# Estimates from a network trained on simulations for known or invented materials (not first-principles results)

a-S48Te39P13
functional: ML-r²SCAN+rVV10
remark: a learned potential made the glass
elastic modulus: 16 GPa

TiSb2 on SiGe(001)
functional: ML-r²SCAN with HSE06 band edges
remark: this method failed a lab check
n-type Schottky barrier height: 0.6 eV